Ag5LaMn2S6 in C2/m, at 300 K; ML-r²SCAN; isotopically pure lattice thermal conductivity: 0.52 W m⁻¹ K⁻¹